- PrTaO4 in P21/c: ML-r²SCAN shifted to the HSE06 gap constringence 33.7
- C₆H₁₂NiN₆O₁₀ in #2: ML-r²SCAN+rVV10 shifted to the HSE06 gap constringence 38.0
- LiV2(PO4)(P2O7) in C2/c: ML-r²SCAN+U shifted to the HSE06 gap constringence 32.7
- CoCsF₈ in #129: ML-r²SCAN shifted to the HSE06 gap constringence 7.3
- AlCsSiO₄ in #148: ML-r²SCAN shifted to the HSE06 gap constringence 72
- GdPbF₅ in #15: ML-r²SCAN shifted to the HSE06 gap constringence 54.1
- PbNa₃K₃Br₈ in #166: ML-r²SCAN shifted to the HSE06 gap with spin–orbit coupling constringence 19.7
- C₂H₆O₆Sr in #19: ML-r²SCAN+rVV10 shifted to the HSE06 gap constringence 68
- Al₂Ba₂CsF₁₁ in #139: ML-r²SCAN+U shifted to the HSE06 gap constringence 107
- AlYNBr3 in C2/m: ML-r²SCAN+rVV10 shifted to the HSE06 gap constringence 28.5
- C₂H₇N₄KO₂ in #62: ML-r²SCAN+rVV10 shifted to the HSE06 gap constringence 46.1
- InTlSrBr₆ in #163: ML-r²SCAN+rVV10 shifted to the HSE06 gap constringence 17.4